formula  space group  functional  bulk modulus B0 [GPa]
Rb2LiGaBi2  Ibam, No. 72  ML-r²SCAN+rVV10  18.9
Mg12CoNi2Pt3  Amm2, No. 38  ML-r²SCAN  73